All results below come from a machine-learned surrogate that estimates what the named method would give; none is a calculation or measurement. Some random noise has been added.

When the S_Ge substitutional defect at the interface that germanium(110) forms with V3Ge (remark: an idealized interface) is treated with surrogate r2SCAN, the dopant segregation energy (best interface site relative to the semiconductor interior, negative if the interface is preferred) is -2.96 eV.
Going by surrogate r2SCAN+rVV10, the relaxed work of separation for bismuth(0001) in contact with zirconia(001) (baddeleyite structure) across an interface containing 1.9 atoms of B per square nanometre (remark: this method failed a lab check: a work of adhesion's change between two substrates) should be 0.46 J/m².
Next is the Li interstitial placed at the CaGe (CrB type)-on-silicon(110) interface (remark: an idealized interface), where surrogate r2SCAN puts the minimum segregation energy (interface minus semiconductor interior, at the most favourable site) at -0.4 eV.
The entry for substitutional Sb at the zinc/silicon(111) interface (remark: an idealized interface) records the surrogate r2SCAN dopant segregation energy as about -1.1 eV.
The short answer is that the surrogate HSE06 binding energy (positive if they attract) (between neutral defects) for the Br–Mo complex (Br(O)–Mo(i)) in tetragonal SnO is 0.0 eV.
The surrogate HSE06 prediction for the neutral-interstitial binding energy of a single H interstitial added to a vacant site bordered by one Bi in substitutional positions in diamond-cubic germanium (Fd-3m) is 1.71 eV.
Method: surrogate r2SCAN; property: interface segregation energy (referenced to the dopant inside the semiconductor, negative if the best interface site attracts it); structure: the Pt interstitial at the buried interface of hafnium monosilicide-covered germanium(110) (remark: an idealized interface); value: -3.3 eV.
Entry for niobium(110) deposited over 9.4 Zr atoms per square nanometre on Ru-terminated ruthenium monosilicide (111) (caesium chloride structure) (remark: this method has passed no lab check, and failed one on pairs that react): surrogate r2SCAN+rVV10 relaxed adhesion energy (work per area to split the interface, minimized over which surface keeps the impurity) = 3.4 J/m².
The short answer is that the surrogate HSE06 binding energy (isolated defects minus complex) for neutral defects for a nearest-neighbor P(Si)–Sᵢ pair in beta-silicon nitride is 3.25 eV.
For the antimony(0001)/lanthanum oxybromide (001) (matlockite structure) boundary decorated with H at a dose of 1.2e15 cm^-2 (remark: this method failed a lab check: a work of adhesion's change between two substrates), the relaxed interfacial work of separation at the surrogate r2SCAN+rVV10 level of theory is about 0.22 J/m².
Within surrogate r2SCAN+rVV10, the work of separation after relaxation for hafnium silicate (100) (zircon structure) covered first with 1.4e15 H atoms per square centimetre and then with copper(111) (remark: this method failed a lab check: a work of adhesion's change between two substrates) comes to 0.4 J/m².
For a single Mn interstitial bound to the vacancy-dopant cluster SeV in Ge (remark: all defects neutral), surrogate HSE06 gives the stepwise interstitial binding energy as 3.7 eV.
Next is the Zn-on-Si substitution at the interface of amorphous Dy0.9Si0.1O1.55 on SiGe(001) (remark: an idealized interface; a learned potential made the glass), where surrogate r2SCAN puts the dopant segregation energy (positive if the dopant prefers the semiconductor interior to every interface site) at about -0.1 eV.
The surrogate HSE06 value of the binding energy (positive if they attract) (between neutral defects) for a vacancy of Ga next to interstitial Cu in wurtzite GaN (P63mc) is 6.9 eV.
